Ti4InC (P-4m2), neutral C vacancy, C-rich / ML-r²SCAN / formation energy: 2.78 eV